Estimates for ideal, clean interfaces

film of Fm-3m ZrC (100) on Cmcm Ta3N5 (110); surrogate r2SCAN+rVV10 (remark: this method failed a lab check: work of separation); work of separation 1.63 J/m²